compound & space group & system & theory & remark & result \\
\hline
KYS$_2$(0001) on Pb$_2$OClF(001), coincidence cell 2 & - & - & ML-r²SCAN+rVV10 & this method failed a lab check & work of separation (WoS) 0.3 J/m2 \\
CoRhBi$_2$ intermetallic & P$\bar{3}$m1 & (10$\bar{1}$3) slab & ML-r2SCAN & - & work function 4.3 eV \\
BaV$_2$Rh$_9$ intermetallic & P4/mmm & - & ML-r2SCAN & - & plasma frequency ω$_p$ 4.4 eV \\
SiC$_2$N$_4$(110) on CrB$_4$(001) & - & - & ML-r²SCAN+rVV10 & this method failed a lab check & work of separation (WoS) 1.1 J/m2 \\
single-layer GeS/VSe$_2$ & - & - & ML-r²SCAN+rVV10 with HSE06 band edges & this method failed a lab check & n-type Schottky barrier height 1.9 eV \\
Y$_4$ZnIn intermetallic & P4/mmm & - & ML-LDA & - & bulk modulus 58 GPa \\
MgMn$_3$O$_{11}$SnV & P$\bar{1}$ & - & ML-r²SCAN+U & - & hole effective mass m$_p$* 5 m_e \\
Ba4MnCrF14 & Cc & - & ML-r²SCAN+U+rVV10 & - & hole effective mass m$_p$* 35 m_e \\